formula; symmetry; theory; Poisson's ratio σ
SmMn2Si2; I4/mmm, no. 139; ML-r²SCAN; 0.197
Zn6Ga5Al; C2/m; ML-r²SCAN; 0.349
PO2; Pnma, no. 62; ML-r2SCAN+rVV10; 0.239
CaSr3Ir; Pm-3m; ML-r²SCAN; 0.271